To the reader: each result here is what a machine-learned model estimates the named functional would give, not a calculation or measurement. Some random noise has been added.

For the complex formed when an extra N atom between lattice sites joins a cluster of one B substituted next to a vacancy in silicon, estimated HSE06 gives the capture energy (drop in energy on adding one neutral interstitial to the neutral cluster) as 4.65 eV.
With exchange and correlation described by estimated HSE06, the pairing energy (isolated neutral defects minus neutral pair, positive if bound) for the nearest-neighbour pair of substitutional P on the Si site and Ba substituting for Si in 4H-SiC is 2.7 eV.
In the case of a pair of adjacent defects in rutile GeO2 comprising the P-on-O substitution and Br at a site normally held by O, the neutral-pair binding energy (positive when the pair is more stable than its separate neutral parts) from estimated HSE06 is 2.3 eV.
For interstitial W trapped by the dopant-decorated vacancy Ge4V in silicon, the estimated HSE06 interstitial binding energy (relative to the existing neutral cluster and a distant neutral interstitial, positive if bound) is 2.9 eV.
The table lists the estimated HSE06 binding energy (neutral pair relative to its separate neutral parts, positive if bound) for the 1NN complex of Ni substituting for Si with a substitutional Be atom in silicon as about 0.2 eV.
Going by estimated HSE06, the defect binding energy (pair and separate parts all uncharged, positive means bound) for F occupying one Si site directly beside interstitial Sc in SiGe (F-43m) should be about 3.00 eV.
Method: estimated r2SCAN; property: segregation energy (energy change on moving the dopant from inside the semiconductor to its most stable interface site); structure: one Au atom in an interstitial position at the junction of PdGa5 and Si(110) (remark: an idealized interface); value: -2.94 eV.
The relaxed film-substrate work of separation obtained with estimated r2SCAN+rVV10 for Ga(010) in contact with rutile-type MgF2(100) across an interface containing F at 13.4 atoms per nm² (remark: this method failed a lab check: a work of adhesion's change between two substrates) is 0.5 J/m².
In estimated HSE06, the pair dissociation energy (energy needed to split the neutral pair into isolated neutral defects) associated with Ta at an interstitial site and interstitial Au side by side in SiGe (F-43m) is 1.3 eV.
Based on estimated r2SCAN, the segregation energy (best interface site versus semiconductor bulk, negative values favour pile-up) for interstitial Ti sitting between the amorphous Sc0.9Hf0.1O1.55 film and the Si(001) surface (remark: an idealized interface; a learned potential made the glass) is estimated at -1.4 eV.
Turning to Zn(0001) on β-YF3-type YF3(010) with C at a dose of 5.4e14 cm^-2 between them (remark: not checked against measurements), the estimated r2SCAN work of adhesion (energy per area to part the interface into relaxed surfaces, leaving the impurity where the energy is lower) amounts to 0.2 J/m².
The estimated r2SCAN functional places the interface segregation energy for the Sn-on-Ge substitution at an interface site in the FeGe/Ge(001) stack (remark: an idealized interface) at about -0.49 eV.
For Ta(110) in contact with wurtzite-type AlN(11-20) across an interface containing 1.0e15 Al atoms per square centimetre (remark: this method failed its lab check), estimated r2SCAN+rVV10 gives the interfacial work of separation as about 2.5 J/m2.
Turning to a film of Ir(001) on corundum-type Ga2O3(11-20) with 1.2e15 O atoms per square centimetre at the interface (remark: not checked against measurements), the estimated r2SCAN relaxed separation energy per unit area amounts to about 0.23 J/m².
Within estimated r2SCAN, the energy of segregation (dopant at the optimal interface site minus dopant in the semiconductor) for an interstitial Zr atom at the interface of SiGe(110) with an overlayer of Cr (remark: an idealized interface) comes to -2.1 eV.
